1. crystalline Nb3YC4 on amorphous ZrO2 with 7 O/nm² between them: ML-r²SCAN (remark: a learned potential made the glass) unrelaxed work of separation 3.19 J/m²
2. Cr$_{3}$Zr–amorphous ZrO$_{2}$ interface, with 2 interfacial O atoms per nm²: ML-r²SCAN (remark: a learned potential made the glass) unrelaxed work of separation 3.73 J/m²